Neural-network predictions for materials that may not exist (not simulated directly):

compound  symmetry  method  r2SCAN band gap before spin-orbit correction [eV]
Sc16H28N2NiO10S4  P-1  ML-r²SCAN  1.29